{"compound": "Rb2ScSbSe4", "space_group": "R-3m", "method": "ML-HSE06 hybrid DFT", "predicted band gap [eV]": 1.6}
{"compound": "LaLiVF", "space_group": "#129", "method": "ML-HSE06 hybrid DFT", "predicted band gap [eV]": 0.0}
{"compound": "V4Zn8InGa3As16", "space_group": "#1", "method": "ML-HSE06 hybrid DFT", "predicted band gap [eV]": 0.9}
{"compound": "Sc4GeSb2S", "space_group": "#82", "method": "ML-G0W0 with spin-orbit coupling", "predicted band gap [eV]": 0.6}
{"compound": "Gd2Fe2GeSiC", "space_group": "#8", "method": "ML-HSE06 hybrid DFT", "predicted band gap [eV]": 0.0}
{"compound": "ZnFe7Si4O16", "space_group": "#14", "method": "ML-HSE06 hybrid DFT", "predicted band gap [eV]": 2.8}
{"compound": "Ru2HgCuN", "space_group": "P4/mmm", "method": "ML-HSE06 hybrid DFT", "predicted band gap [eV]": 0.0}
{"compound": "CrRu3", "space_group": "#25", "method": "ML-HSE06 hybrid DFT", "predicted band gap [eV]": 0.0}
{"compound": "PrYSb2PtO9", "space_group": "Cm", "method": "ML-HSE06 hybrid DFT", "remark": "4f levels left out", "predicted band gap [eV]": 2.3}
{"compound": "LiDy5Te4Se4", "space_group": "#1", "method": "ML-HSE06 hybrid DFT", "remark": "4f levels left out", "predicted band gap [eV]": 1.7}
{"compound": "DyPS4", "space_group": "#2", "method": "ML-HSE06 hybrid DFT", "remark": "4f levels left out", "predicted band gap [eV]": 3.0}
{"compound": "Al5C3N", "space_group": "#186", "method": "ML-HSE06 hybrid DFT", "predicted band gap [eV]": 1.6}
{"compound": "SrLuF6", "space_group": "#2", "method": "ML-HSE06 hybrid DFT", "predicted band gap [eV]": 2.6}
{"compound": "Y2Ir2Cu", "space_group": "#15", "method": "ML-HSE06 hybrid DFT", "predicted band gap [eV]": 0.0}
{"compound": "KC3O4N3", "space_group": "#11", "method": "ML-evGW0", "predicted band gap [eV]": 3.1}
{"compound": "Au2InAlSe4", "space_group": "I-42m", "method": "ML-HSE06 hybrid DFT", "predicted band gap [eV]": 0.2}